crystal, symmetry, functional, remark, result
MoP2O6, P2_1/m, ML-r2SCAN+U, -, estimated band gap 3.48 eV
"a-SiO2/(Ba,Sc)Ox/a-HfO2 (Ba:Sc = 75:25 in the interlayer)", -, ML-r²SCAN, a learned potential made the glass; this method failed a lab check; the HfO2 is largely crystalline, threshold shift -1.135 V